# Learned estimates of DFT results for possibly hypothetical materials (not calculations)

1. TiSi2S (P-1), (103) surface: ML-r2SCAN meta-GGA work function 4.68 eV